# Predictions of a model fitted to DFT

ML-r2SCAN and HSE06 predicts that YbMoO4F [P-1] has an integrated intensity of the strongest infrared absorption band of 1356 km/mol.
ML-r2SCAN+U and HSE06 predicts that CoMnTi2O6 [P21/c] has an integrated intensity of the strongest infrared absorption band of 1883 km/mol.